{"compound": "Zr3Te", "space_group": "P63/mmc", "system": "(10-10) surface", "method": "ML-r²SCAN", "work function φ [eV]": 3.82}